{"compound": "YBi7Ti16O44", "space_group": "P1", "method": "ML-r2SCAN, without spin-orbit coupling, over all directions", "CBM effective mass [m_0]": 3}